According to ML-r2SCAN+rVV10, Fm-3m Pt(100) on F-43m ScAuSn(110) (remark: this method failed a lab check) has a work of separation of 4.19 J/m². According to ML-HSE, orthorhombic GdC6N9 (001) (space group Cmcm, #63) (from the bulk band edges) has an ionization energy of 8.02 eV.